Machine-learning estimates for real and hypothetical materials (not simulated directly).

Calculations on InPO4 (space group Immm) with ML-r²SCAN yield a B_0 of 118 GPa.
Calculations on BaLaTa2O3N3 (space group P1) with ML-r²SCAN yield a B_0 of 164 GPa.
Calculations on YIn5CoNi3Pt5 (space group No. 123) with ML-r²SCAN yield a B_0 of 154 GPa.
Calculations on NaAgGa2O4 (space group No. 164) with ML-r²SCAN yield a B_0 of 145 GPa.
With ML-r²SCAN, we obtain for NbVCo2SnSb (space group No. 115) a B_0 of 160 GPa.
With ML-r²SCAN, we obtain for Ru8GaPd2 (space group No. 12) a B_0 of 271 GPa.
With ML-r²SCAN, we obtain for Nd2Al4Ge2O13 (space group P-1) a B_0 of 151 GPa.
With ML-r²SCAN, we obtain for CaSc2Ga2O7 (space group Pm) a B_0 of 169 GPa.
Calculations on La2Mn2Ni10P5 (space group Amm2) with ML-PBEsol yield a B_0 of 164 GPa.
Calculations on NiGaAlS4 (space group No. 91) with ML-r2SCAN+rVV10 yield a B_0 of 102 GPa.
With ML-r2SCAN+rVV10, we obtain for TlAl5S7 (space group P21/m) a B_0 of 38.0 GPa.
With ML-r²SCAN, we obtain for Ca9Ga3Pt2S9 (space group No. 68) a B_0 of 64 GPa.
Calculations on CsB3C2O9 (space group No. 143) with ML-r²SCAN yield a B_0 of 31.3 GPa.
With ML-r2SCAN+rVV10, we obtain for Pt2GaTe3 (space group No. 164) a B_0 of 58 GPa.
With ML-r²SCAN, we obtain for Tm2MgSi2 (space group No. 127) a B_0 of 87 GPa.
With ML-PBEsol, we obtain for GaSiS2 (space group R-3m) a B_0 of 37.4 GPa.
With ML-r²SCAN, we obtain for NbRhAs (space group Pnma) a B_0 of 218 GPa.
Calculations on La7ScZn2Cu6 (space group Pm) with ML-r²SCAN yield a B_0 of 50.3 GPa.
Calculations on YAu2Bi (space group No. 225) with ML-r²SCAN yield a B_0 of 89 GPa.
With ML-r2SCAN+rVV10, we obtain for RbPrHgSe3 (space group Cmcm) a B_0 of 27.1 GPa.
Calculations on ScZn14Ag5Au14 (space group I4/m) with ML-r²SCAN yield a B_0 of 124 GPa.
Calculations on ScAsSe3 (space group No. 160) with ML-r2SCAN+D4 yield a B_0 of 36.0 GPa.
With ML-r²SCAN, we obtain for Hf2SiNi (space group No. 25) a B_0 of 156 GPa.
With ML-r²SCAN, we obtain for PtHfSn (space group No. 131) a B_0 of 150 GPa.